Machine-learning estimates, not calculations

## P6222 NbSi2(10-10) on Im-3m Mo(110)
ML-predicted r²SCAN+rVV10 results
interfacial work of separation: 4.23 J/m^2

## cubic LaCd(110)/orthorhombic CaBr2(110) interface
ML-predicted r²SCAN+rVV10 results
remark: this method failed a lab check: work of separation
interfacial work of separation: 0.48 J/m^2

## Co(0001) deposited on CuAl2-structured Ta2Si(101)
ML-predicted r²SCAN+rVV10 results
remark: this method has passed no lab check, and failed one on pairs that react
interfacial work of separation: 4.16 J/m^2

## CsCl-type HoRh(110)/cubic AgSbF6(110) interface
ML-predicted r²SCAN+rVV10 results
remark: this method failed a lab check: work of separation
interfacial work of separation: 3.77 J/m^2

## α-Co2Si(101)/α-Al(100) interface
ML-predicted r²SCAN+rVV10 results
interfacial work of separation: 3.98 J/m^2

## tetragonal Ta5Ge3(101)/rhombohedral Ba3As2O8(0001) interface
ML-predicted r²SCAN+rVV10 results
remark: this method failed a lab check: work of separation
interfacial work of separation: 1.02 J/m^2

## hexagonal Co(10-10)/trigonal Zr5Te6(10-10) interface
ML-predicted r²SCAN+rVV10 results
interfacial work of separation: 2.71 J/m^2

## tetragonal NbTe4(111)/rhombohedral Al2O3(0001) interface
ML-predicted r²SCAN+rVV10 results
remark: this method failed a lab check: work of separation
interfacial work of separation: 0.45 J/m^2

## cubic RuS2(100)/tetragonal XeF2(101) interface
ML-predicted r²SCAN+rVV10 results
interfacial work of separation: 0.87 J/m^2

## orthorhombic Cr3C2(001)/cubic PbTiO3(100) interface
ML-predicted r²SCAN+rVV10 results
remark: this method failed a lab check: work of separation
interfacial work of separation: 3.22 J/m^2

## orthorhombic Pd7Se4(010)/hexagonal PtSn(10-10) interface
ML-predicted r²SCAN+rVV10 results
interfacial work of separation: 2 J/m^2

## tetragonal SnO(001)/orthorhombic Sr2Ta2O7(010) interface
ML-predicted r²SCAN+rVV10 results
interfacial work of separation: 0.34 J/m^2

## Pna21 ZnGeN2(010) on P4/nmm CaHCl(001)
ML-predicted r²SCAN+rVV10 results
interfacial work of separation: 0.88 J/m^2

## NaCl-type ErAs(100)/tetragonal ScPO4(110) interface
ML-predicted r²SCAN+rVV10 results
remark: this method failed a lab check: work of separation
interfacial work of separation: 0.72 J/m^2

## cubic Si(100)/tetragonal SrTiN2(001) interface
ML-predicted r²SCAN+rVV10 results
interfacial work of separation: 2.5 J/m^2

## P63/mmc Hf(10-10) on Pm-3m Cu3Au(111)
ML-predicted r²SCAN+rVV10 results
interfacial work of separation: 3.66 J/m^2

## rhombohedral NaBiO3(0001)/hexagonal GaS(0001) interface
ML-predicted r²SCAN+rVV10 results
interfacial work of separation: 0.23 J/m^2

## P63/mmc Zn(0001) on Pnma NiGe(001)
ML-predicted r²SCAN+rVV10 results
interfacial work of separation: 1.71 J/m^2

## tetragonal AuI(001)/hexagonal perovskite Ba5Ta4O15(0001) interface
ML-predicted r²SCAN+rVV10 results
interfacial work of separation: 0.29 J/m^2

## cubic TmAu(110)/rhombohedral Y2C(10-14) interface
ML-predicted r²SCAN+rVV10 results
interfacial work of separation: 2.01 J/m^2

## hexagonal LaCu2(0001)/cubic InAs(111)A interface
ML-predicted r²SCAN+rVV10 results
remark: this method failed a lab check: work of separation
interfacial work of separation: 1.93 J/m^2

## face-centered cubic Pt(111)/tetragonal BaTiO3(100) interface
ML-predicted r²SCAN+rVV10 results
remark: this method failed a lab check: work of separation
interfacial work of separation: 1.5 J/m^2

## CoAl(110) deposited on rock salt-structured VC(110)
ML-predicted r²SCAN+rVV10 results
remark: this method has passed no lab check, and failed one on pairs that react
interfacial work of separation: 4.29 J/m^2

## Pm-3m PbTiO3(100) on P-3m1 Nd2O3(0001)
ML-predicted r²SCAN+rVV10 results
interfacial work of separation: 1.58 J/m^2

## Cmcm YSi(010) on I-42d CdSnP2(110)
ML-predicted r²SCAN+rVV10 results
remark: this method failed a lab check: work of separation
interfacial work of separation: 1.71 J/m^2

## trigonal SiO2(10-11)/cubic RbAu(110) interface
ML-predicted r²SCAN+rVV10 results
interfacial work of separation: 1.44 J/m^2

## FeB-type TiB(001)/cubic NiAl(110) interface
ML-predicted r²SCAN+rVV10 results
interfacial work of separation: 3.54 J/m^2

## Pm-3m BaMoO3(110) on I4/mcm Ta5Si3(110)
ML-predicted r²SCAN+rVV10 results
interfacial work of separation: 2.55 J/m^2

## orthorhombic ZrPtGe(100)/orthorhombic Ag3Sn(001) interface
ML-predicted r²SCAN+rVV10 results
interfacial work of separation: 2.71 J/m^2

## orthorhombic MoO3(100)/orthorhombic BaSiN2(010) interface
ML-predicted r²SCAN+rVV10 results
interfacial work of separation: 0.98 J/m^2

## cubic Ir(100)/NaCl-type ThP(100) interface
ML-predicted r²SCAN+rVV10 results
interfacial work of separation: 4.09 J/m^2

## I4/mcm SrS2(112) on Imma NiFe2O4(100) [spinel (110)]
ML-predicted r²SCAN+rVV10 results
interfacial work of separation: 1.28 J/m^2